Surrogate-model predictions (not first-principles results)

ZrRuGa5 (P4/mmm) was studied in ML-r²SCAN, where its reflectance at 450 nm equals 46.5 %.
Li3NiIr2ZnAl2 (R3m) was studied in ML-r²SCAN, where its reflectance at 450 nm equals 57.2 %.
Within ML-r²SCAN, ZrMgIrSi2 (I-4m2) is found to have a reflectance at 450 nm of 47.1 %.
Within ML-r²SCAN, Hf2RhC (R-3m) is found to have a reflectance at 450 nm of 44.0 %.
Within ML-r²SCAN+rVV10, BaLu4Sn4Se (Pmmn) is found to have a reflectance at 450 nm of 42.8 %.
La2ZnNi3Pt17 (P4/mbm) was studied in ML-r²SCAN, where its reflectance at 450 nm equals 58.3 %.
Within ML-r²SCAN, CaGeSnN (P4/nmm) is found to have a reflectance at 450 nm of 41.8 %.
CsV2F6 (P63/mmc) was studied in ML-r²SCAN+U, where its reflectance at 450 nm equals 7.6 %.
Ca3Ga2 (R-3) was studied in ML-r²SCAN, where its reflectance at 450 nm equals 54.6 %.
Within ML-r²SCAN, YScAs (I4/mmm) is found to have a reflectance at 450 nm of 34.9 %.
Within ML-r²SCAN, Fe7Pd (Im-3m) is found to have a reflectance at 450 nm of 51.4 %.
Within ML-r²SCAN, NiPdCu (P4/nmm) is found to have a reflectance at 450 nm of 60.1 %.
Mg2YPt9 (Imm2) was studied in ML-r²SCAN, where its reflectance at 450 nm equals 58.8 %.
Within ML-r²SCAN, Ag3AuO6 (Cmmm) is found to have a reflectance at 450 nm of 41.3 %.
Within ML-r²SCAN, Pt2Cu2Au (C2/m) is found to have a reflectance at 450 nm of 58.2 %.
Within ML-r²SCAN, YPdSi3 (I4mm) is found to have a reflectance at 450 nm of 57.5 %.